Neural-network predictions for materials that may not exist (not simulated directly)

1. HgO (P3121, no. 152): ML-r2SCAN shifted to the HSE06 gap estimated onset above band gap 0.378 eV
2. Ba2Au6SnB (R-3m, no. 166): ML-DFT (r2SCAN) highest plasma frequency 4.11 eV
3. SrCaTl (Pnma): ML-DFT (r2SCAN) permittivity at 633 nm (ε1) -5.4
4. Sc4FePd3 (P4/mmm, no. 123): ML-DFT (r2SCAN) permittivity at 633 nm (ε2) 9.8
5. LiY6GaRu2Au4 (R3m, no. 160): ML-DFT (r2SCAN) sunlight absorbed by an opaque piece 42.6 %
6. La12B6Sb2As9P7 (P3): ML-r2SCAN+rVV10 universal anisotropy index 0.282
7. Sn3MoSe2S6 (Pmc21, no. 26): ML-r2SCAN+rVV10 and r2SCAN electron Frohlich coupling 0.69
8. Mn6MgPdN2 (P1): ML-DFT (r2SCAN) Poisson ratio 0.234